Estimates, from a fitted model

Table. ML-estimated band gap [eV].
Cs2ZnSe2 = 3.50
Zr2ZnGdPO5 = 2.05
Ta2SrRb2O7 = 3.82
Ni3Nb2Se8 = 0.69
Ba3Cu2Ge2O8 (I-43d) = 2.79
Ba4ZrAs4 = 0.89
Ba3P3ClTe10 (Pca21, No. 29) = 1.33
Tl6SeBr4 = 1.94
Ba3Ta1.9Nb0.1NiO9 = 3.77
ZnIn2Se2.56S1.44 = 2.18
Sn0.79Al0.21O2 = 4.17
Ba2.84Zn0.16P2O8 = 6.50
Bi3FeO6 = 2.21
CuMn0.34Ga0.66Te2 (I-42d, No. 122) = 1.11
Cu1.95Zn1.056Ba0.044Sn0.96Se4 = 1.08
BiAl2EuO6 = 2.67